Estimates, from a fitted model

# ML-estimated band gap energy [eV]
NaTl<sub>2</sub>Te<sub>5</sub>RuS<sub>6</sub> = 1.15
Bi<sub>2</sub>SBr<sub>2</sub>O<sub>11</sub> = 3.92
Al<sub>0.68</sub>In<sub>0.32</sub>As<sub>0.6</sub>Sb<sub>0.4</sub> = 1.47
Al<sub>2</sub>SiGeS<sub>6</sub> = 2.98
K<sub>0.9</sub>GaCu<sub>0.1</sub>Se<sub>2</sub> = 2.03
CdAl2S3.6Se0.4 = 3.70
Ge0.92Ni0.08O2 = 4.25
Sr<sub>6</sub>In<sub>4</sub>Te<sub>3</sub>As<sub>10</sub> = 0.91